Approximate values: calculated results with some random noise added.

The donor ionization energy (+1/0) that approximate HSE06 assigns to substitutional Hf on the Al site complexed with substitutional Zn on the Al site in wurtzite AlN is about 5.0 eV.
Note that the approximate HSE06 donor ionization energy (+1/0) for substitutional Ca on the Hf site complexed with substitutional N on the O site in baddeleyite-type HfO₂ is 3.65 eV.
What does approximate HSE06 give for the Ec − ε(0/-1) of substitutional F on the C site complexed with substitutional Ti on the Si site in 4H-SiC? about 0.32 eV.
When substitutional As on the Si site complexed with an O self-interstitial in alpha-quartz SiO₂ (#154) (remark: the host may rearrange around As_Si–O_i(-3); As_Si–O_i(-3) may not be converged) is treated with approximate HSE06, the Ec − ε(-1/-3) is about 1.10 eV.
For substitutional Ga on the In site complexed with substitutional Mo on the In site in c-In₂O₃, the Ec − ε(+3/+2) at the approximate HSE06 level of theory is 0.59 eV.
Within approximate HSE06, the Ec − ε(+2/0) for substitutional F on the O site complexed with substitutional Sn on the Ga site in β-Ga₂O₃ (#12) comes to about 0.2 eV.
Note on substitutional Mg on the Si site complexed with substitutional Ti on the Si site in 4H-SiC: donor ionization energy (+1/0) with approximate HSE06 is 3.4 eV.
In this work, the Ec − ε(+2/+1) for H at an interstitial site complexed with an O self-interstitial in o-HfO₂ (#29) at the approximate HSE06 level is about 5.58 eV.
Property: Ec − ε(-4/-5); system: substitutional Ti on the Hf site complexed with a Hf vacancy in HfSiO₄ (#141) (remark: Ti_Hf–v_Hf(-4) may not be converged; Ti_Hf–v_Hf(-5) may not be converged); approximate HSE06 value: 1.35 eV.
Approximate HSE06 | substitutional Mg on the Ga site complexed with substitutional Zn on the Ga site in zinc blende GaAs (#216) (remark: Mg_Ga–Zn_Ga(-1) may not be converged) | Ec − ε(-1/-2) | 1.22 eV
Within the approximate HSE06 approximation, the Ec − ε(+1/-2) for substitutional Al on the Zn site complexed with a Ga vacancy in InGaZnO₄ (#10, alloy in an ordered configuration) (remark: the host may rearrange around Al_Zn–v_Ga(+1); Al_Zn–v_Ga(-2) can rearrange into a lower defect; Al_Zn–v_Ga can rearrange into a lower defect) takes the value about 1.34 eV.
Modelling substitutional F on the O site complexed with substitutional Zr on the Y site in cubic Y₂O₃ with approximate HSE06, one finds that the Ec − ε(-1/-2) is about -0.1 eV.
The approximate HSE06 Ec − ε(-2/-3) for Ti on Hf's site next to interstitial H in HfO2 (Pca21) is 1.25 eV.
Q: What is the approximate HSE06 Ec − ε(+5/+3) for substitutional Ge on the In site complexed with substitutional N on the O site in c-In₂O₃ (remark: the host may rearrange around Ge_In–N_O(+5); Ge_In–N_O(+5) may not be converged)? A: about 1.81 eV.
